{"formula": "CaNiGe", "sg": "P4/nmm", "xc": "ML-r2SCAN", "gravimetric heat capacity at constant volume (298 K) [J g⁻¹ K⁻¹]": 0.414}
{"formula": "SbMgO3", "sg": "R3", "xc": "ML-r2SCAN", "gravimetric heat capacity at constant volume (298 K) [J g⁻¹ K⁻¹]": 0.497}
{"formula": "Ge6 Mg5 Nb1 O22 Te1", "sg": "R-3", "xc": "ML-r2SCAN", "gravimetric heat capacity at constant volume (298 K) [J g⁻¹ K⁻¹]": 0.563}
{"formula": "Gd7 Mo7 O30", "sg": "R-3", "xc": "ML-r2SCAN+U", "gravimetric heat capacity at constant volume (298 K) [J g⁻¹ K⁻¹]": 0.371}
{"formula": "Ba2 Ca1 Fe2 O6", "sg": "R-3m", "xc": "ML-r2SCAN", "gravimetric heat capacity at constant volume (298 K) [J g⁻¹ K⁻¹]": 0.437}
{"formula": "Ag1 Ba2 O6 Ru1", "sg": "R3", "xc": "ML-r2SCAN", "gravimetric heat capacity at constant volume (298 K) [J g⁻¹ K⁻¹]": 0.363}
{"formula": "pyrochlore terbium titanate", "xc": "ML-r2SCAN", "gravimetric heat capacity at constant volume (298 K) [J g⁻¹ K⁻¹]": 0.403}
{"formula": "Ge1 N4 Ti1 Zn2", "sg": "I-4", "xc": "ML-r2SCAN", "gravimetric heat capacity at constant volume (298 K) [J g⁻¹ K⁻¹]": 0.471}